{"formula": "eta-Nb3Ni2Si", "xc": "ML-r²SCAN", "interband ε2 (2 eV)": 23.7}
{"formula": "La2Pt3CuGa4", "sg": "P-4m2", "xc": "ML-r²SCAN", "interband ε2 (2 eV)": 13.3}
{"formula": "CaMg13", "sg": "Fm-3c", "xc": "ML-r²SCAN", "interband ε2 (2 eV)": 12.3}
{"formula": "NiPd3Cu4", "sg": "Im-3m", "xc": "ML-r²SCAN", "interband ε2 (2 eV)": 18.1}
{"formula": "Ca4LaCu3Bi6Pd6", "sg": "P-6m2", "xc": "ML-r²SCAN", "interband ε2 (2 eV)": 14.2}
{"formula": "SrAg3Sn2", "sg": "P6/mmm", "xc": "ML-r²SCAN", "interband ε2 (2 eV)": 14.9}
{"formula": "YRhGe", "sg": "Pnma", "xc": "ML-r²SCAN", "interband ε2 (2 eV)": 14.0}
{"formula": "YPtSi", "sg": "Pnma", "xc": "ML-r²SCAN", "interband ε2 (2 eV)": 12.8}
{"formula": "ErCuRh", "sg": "P-62m", "xc": "ML-r²SCAN", "interband ε2 (2 eV)": 21.6}
{"formula": "TlY4InTe8", "sg": "R-3m", "xc": "ML-r²SCAN", "interband ε2 (2 eV)": 3.82}
{"formula": "Ta3Pd4Al2", "sg": "P-3m1", "xc": "ML-r²SCAN", "interband ε2 (2 eV)": 20.1}
{"formula": "MnVAs2Pt7Au21", "sg": "Pca2_1", "xc": "ML-r²SCAN", "interband ε2 (2 eV)": 19.7}
{"formula": "MgPd2Ni5", "sg": "P21/m", "xc": "ML-r²SCAN", "interband ε2 (2 eV)": 18.0}
{"formula": "YRh5Ga2", "sg": "Immm", "xc": "ML-r²SCAN", "interband ε2 (2 eV)": 23.5}
{"formula": "SnPtFeIn2", "sg": "P4/nmm", "xc": "ML-r²SCAN", "interband ε2 (2 eV)": 19.5}
{"formula": "YPdSn", "sg": "Pnma", "xc": "ML-r²SCAN", "interband ε2 (2 eV)": 12.7}
{"formula": "La2ZnGa3Al4", "sg": "P-4m2", "xc": "ML-r²SCAN", "interband ε2 (2 eV)": 27.1}
{"formula": "Y4ScSb5", "sg": "I4/m", "xc": "ML-r2SCAN+rVV10", "interband ε2 (2 eV)": 12.7}
{"formula": "Ca2La3Cr2", "sg": "Cmmm", "xc": "ML-r²SCAN", "interband ε2 (2 eV)": 15.2}
{"formula": "AlZn3In2NiSb2", "sg": "P3m1", "xc": "ML-r²SCAN", "interband ε2 (2 eV)": 34.7}
{"formula": "Ti2Sb3", "sg": "P2_1/m", "xc": "ML-r²SCAN", "interband ε2 (2 eV)": 19.9}
{"formula": "Sr2Cu4PtGe3", "sg": "P-4m2", "xc": "ML-r²SCAN", "interband ε2 (2 eV)": 12.4}
{"formula": "Sc2NiSi2", "sg": "P2_1/m", "xc": "ML-r²SCAN", "interband ε2 (2 eV)": 17.4}
{"formula": "Ca2Ir3As4", "sg": "Fmmm", "xc": "ML-r²SCAN", "interband ε2 (2 eV)": 14.8}